Values estimated by a neural network for materials that may not exist (not first-principles results).

According to ML-r²SCAN+rVV10, Ag2Sn4SbAsSe8 (R-3m) (remark: probably metallic, and in good metals electrons carry most of the heat) has a lower limit of lattice thermal conductivity of 0.50 W/(m·K).

According to ML-r²SCAN, LiCa8Al12Ga2Ag (#119) has an interband contribution to ε_2 at 1 eV of 38.